Machine-learning estimates for possibly hypothetical materials (not first-principles results):

formula  method  remark  static dielectric constant
amorphous Hf0.59Mg0.25Ge0.16O1.75  ML-DFT-r2SCAN  a learned potential made the glass  15.5
amorphous boron silicon oxynitride (Si/(B+Si) = 0.46, N/(N+O) = 0.31)  ML-DFT-r2SCAN  a learned potential made the glass  4.34
amorphous Si0.6Al0.23B0.17O1.8  ML-DFT-r2SCAN  a learned potential made the glass  4.29
amorphous Ti0.63Ta0.23La0.14O2.04  ML-DFT-r2SCAN  a learned potential made the glass  27.1
amorphous In0.38Zn0.39Hf0.23O1.42  ML-DFT-r2SCAN  a learned potential made the glass  16.4
amorphous Si0.61B0.28Ta0.11O1.92  ML-DFT-r2SCAN  a learned potential made the glass  4.52
amorphous In0.55Si0.31Ge0.14O1.72  ML-DFT-r2SCAN  a learned potential made the glass  10.6
amorphous Te0.47Ge0.44As0.09  ML-DFT-r2SCAN  a learned potential made the glass  28.8
amorphous B10As16Se74  ML-DFT-r2SCAN  a learned potential made the glass  9.0
amorphous Si0.32Te0.28Al0.2Se0.2  ML-DFT-r2SCAN  a learned potential made the glass  10.7
amorphous S0.83Si0.17  ML-DFT-r2SCAN  a learned potential made the glass  4.55
amorphous Zr69N31 oxide  ML-DFT-r2SCAN  a learned potential made the glass  20.4